{"formula": "Ca2InTaO6", "sg": "P21/c", "case": "at 300 K", "xc": "ML-r2SCAN meta-GGA", "isochoric heat capacity per unit volume [MJ/(m³ K)]": 2.63}
{"formula": "KBa₅SbAs₂O₄", "sg": "P2₁/m", "case": "at 300 K", "xc": "ML-r²SCAN+rVV10", "isochoric heat capacity per unit volume [MJ/(m³ K)]": 1.45}
{"formula": "Cs₂AlInAs₂", "sg": "C2", "case": "at 300 K", "xc": "ML-r2SCAN meta-GGA", "isochoric heat capacity per unit volume [MJ/(m³ K)]": 1.13}
{"formula": "WPO4", "sg": "Cmcm", "case": "at 300 K", "xc": "ML-r²SCAN+U", "isochoric heat capacity per unit volume [MJ/(m³ K)]": 2.23}
{"formula": "TaVSi₂O₇", "sg": "C2", "case": "at 300 K", "xc": "ML-r²SCAN+U", "isochoric heat capacity per unit volume [MJ/(m³ K)]": 2.42}
{"formula": "La2Co2Te2W7S14", "sg": "F-43m", "case": "at 300 K", "xc": "ML-r²SCAN+rVV10", "isochoric heat capacity per unit volume [MJ/(m³ K)]": 1.83}
{"formula": "YTaN₃", "sg": "P2₁/c", "case": "at 300 K", "xc": "ML-r2SCAN meta-GGA", "isochoric heat capacity per unit volume [MJ/(m³ K)]": 2.45}
{"formula": "Nd₃NiAlS₇", "sg": "P6₃", "case": "at 300 K", "xc": "ML-r2SCAN meta-GGA", "isochoric heat capacity per unit volume [MJ/(m³ K)]": 1.72}
{"formula": "GeTiZrO₆", "sg": "P3̄1c", "case": "at 300 K", "xc": "ML-r2SCAN meta-GGA", "isochoric heat capacity per unit volume [MJ/(m³ K)]": 2.86}
{"formula": "Mg₃BiO₃Cl₃", "sg": "Pnma", "case": "at 300 K", "xc": "ML-r2SCAN meta-GGA", "isochoric heat capacity per unit volume [MJ/(m³ K)]": 1.99}
{"formula": "HgZn3O4", "sg": "Pm", "case": "at 300 K", "xc": "ML-r2SCAN meta-GGA", "isochoric heat capacity per unit volume [MJ/(m³ K)]": 2.64}
{"formula": "Na2GaAsS4", "sg": "Pmn21", "case": "at 300 K", "xc": "ML-r2SCAN meta-GGA", "isochoric heat capacity per unit volume [MJ/(m³ K)]": 1.63}
{"formula": "Mg4Cu2WUO12", "sg": "P4/m", "case": "at 300 K", "xc": "ML-r2SCAN meta-GGA", "isochoric heat capacity per unit volume [MJ/(m³ K)]": 2.87}
{"formula": "Al₂VZnSeS₄", "sg": "P1̄", "case": "at 300 K", "xc": "ML-r²SCAN+rVV10", "isochoric heat capacity per unit volume [MJ/(m³ K)]": 1.75}
{"formula": "C₁₁H₁₄O₃", "sg": "P1", "case": "at 300 K", "xc": "ML-r²SCAN+rVV10", "isochoric heat capacity per unit volume [MJ/(m³ K)]": 1.88}
{"formula": "gittinsite (CaZrSi₂O₇)", "case": "at 300 K", "xc": "ML-r2SCAN meta-GGA", "isochoric heat capacity per unit volume [MJ/(m³ K)]": 2.24}